Estimates, from a fitted model

For each compound: ML-estimated optical dielectric constant; ML-estimated Debye characteristic temperature [K]; ML-estimated melting point [kelvin]
Sb4Te5 = 50, 164, 850
Ba2Sb2As4Se = 10, 202, 1196
Dy3CrCl12 = 3.3, 211, 897
MnI4 = 6.2, 118, 617
CsSnAs = 9, 168, 928
TlAlS2 = 6.0, 200, 1148
K0.94Rb0.06Cl = 2.2, 223, 986
LaMgAsO = 7.2, 362, 2002